Properties predicted by machine learning (not simulated directly):

Ti4Mn6AlGe [P-3m1] was studied in ML-DFT (r2SCAN), where its plasma frequency equals 1.97 eV.
CoAlCrBSe6 [P1] was studied in ML-r²SCAN+rVV10, where its plasma frequency equals 0.61 eV.
tetragonal Ca2 Ge4 Pd3 Pt1 [P-4m2, tetragonal] was studied in ML-DFT (r2SCAN), where its plasma frequency equals 5.01 eV.
Within ML-DFT (r2SCAN), hexagonal In3 La2 Ru1 [P-6, hexagonal] is found to have a plasma frequency of 2.65 eV.
Within ML-DFT (r2SCAN), orthorhombic Ga3 Mg1 Mn6 Zn5 [Cmmm, orthorhombic] is found to have a plasma frequency of 3.11 eV.
Within ML-DFT (r2SCAN), monoclinic Ag2 Al4 Pd1 [C2/m, monoclinic] is found to have a plasma frequency of 6.09 eV.
tetragonal Fe4 Ir24 Ru3 Zn1 [P4/mmm, tetragonal] was studied in ML-DFT (r2SCAN), where its plasma frequency equals 3.83 eV.
tetragonal Mo1 Rh6 Zn1 [P4/mmm, tetragonal] was studied in ML-DFT (r2SCAN), where its plasma frequency equals 5.03 eV.
Within ML-DFT (r2SCAN), tetragonal Mo3 Ta1 W2 [P4/mmm, tetragonal] is found to have a plasma frequency of 6.86 eV.
monoclinic As2 Ca1 Mn1 Rh4 Si7 [P2_1, monoclinic] was studied in ML-DFT (r2SCAN), where its plasma frequency equals 1.66 eV.
Within ML-DFT (r2SCAN), tetragonal B1 Co1 Ta4 [P4/mcc, tetragonal] is found to have a plasma frequency of 2.63 eV.
Within ML-DFT (r2SCAN), Mg2Rh5TlP2 [P4/mbm] is found to have a plasma frequency of 3.55 eV.
rhombohedral Ba2 Ir1 Sc1 [R3m, rhombohedral] was studied in ML-r²SCAN+rVV10, where its plasma frequency equals 2.08 eV.
monoclinic Au3 Pt2 Ti1 [P2_1/m, monoclinic] was studied in ML-DFT (r2SCAN), where its plasma frequency equals 3.47 eV.
Ti3MnGa4C3 [C2/m] was studied in ML-DFT (r2SCAN), where its plasma frequency equals 3.01 eV.
Within ML-DFT (r2SCAN), orthorhombic Al1 Cu2 [Cmcm, orthorhombic] is found to have a plasma frequency of 7.90 eV.